cubic Dy2Pb2O7 (#227) | an ML model of an optimally tuned hybrid with spin-orbit coupling (remark: 4f levels left out) | predicted energy band gap 2.66 eV
triclinic ordered K0.25Na0.75TaSi2O7 (#1) | ML-HSE06 hybrid DFT | predicted energy band gap 5.75 eV
TlSn4F12 (Im-3) | ML-HSE06 hybrid DFT | predicted energy band gap 1.16 eV
orthorhombic CrGaS3 (#62) | ML-HSE06 hybrid DFT | predicted energy band gap 2.76 eV
monoclinic C13H12N2O4 (#4) | ML-HSE06 hybrid DFT | predicted energy band gap 3.39 eV
cubic Al3Zr (#221) | ML-HSE06 hybrid DFT | predicted energy band gap 0.00 eV
rhombohedral ZnLaAsO (#166) | ML-DD-RSH-CAM with spin-orbit coupling | predicted energy band gap 1.60 eV
Rb2CoPuO6 (Fm-3m) | ML-HSE06 hybrid DFT | predicted energy band gap 2.09 eV
monoclinic In3Cu3Pt2Hf5B2 (#4) | ML-GW (G₀W₀@r2SCAN) | predicted energy band gap 0.37 eV
rhombohedral Sn8CuSrBa6O24 (#160) | ML-HSE06 hybrid DFT | predicted energy band gap 2.40 eV
trigonal PdScSbO6 (#149) | ML-HSE06 hybrid DFT | predicted energy band gap 3.37 eV
tetragonal Cu5Ni4Be9Sb9 (#119) | ML-HSE06 hybrid DFT | predicted energy band gap 0.00 eV
Ho2InSe (Cmcm) | ML-HSE06 hybrid DFT (remark: 4f levels left out) | predicted energy band gap 0.00 eV
triclinic Ti2TaNb2O19P3 (#1) | ML-HSE06 hybrid DFT | predicted energy band gap 3.91 eV
monoclinic Rh2SiSe5 (#8) | ML-HSE06 hybrid DFT | predicted energy band gap 0.78 eV
cubic Ga2HgBr6 (#217) | ML-HSE06 hybrid DFT | predicted energy band gap 3.81 eV
trigonal Gd2Ba2Se5 (#164) | ML-HSE06+D3 | predicted energy band gap 2.35 eV
monoclinic MgAg2GeTe4 (#7) | ML-HSE06 hybrid DFT | predicted energy band gap 1.24 eV
Ag5BiS4 (Immm) | ML-HSE06 hybrid DFT | predicted energy band gap 0.71 eV
hexagonal Al10Ca3Si2N12 (#194) | ML-HSE06 hybrid DFT | predicted energy band gap 1.40 eV
monoclinic Zr4ScN (#3) | ML-HSE06 hybrid DFT | predicted energy band gap 0.00 eV
SrWF6 (C2) | ML-HSE06 hybrid DFT | predicted energy band gap 2.21 eV
cubic Zr2Lu2O7 (#227) | ML-DD-RSH-CAM with spin-orbit coupling | predicted energy band gap 5.47 eV
rhombohedral NiMg15Se144N16 (#160) | ML-HSE06 hybrid DFT | predicted energy band gap 1.10 eV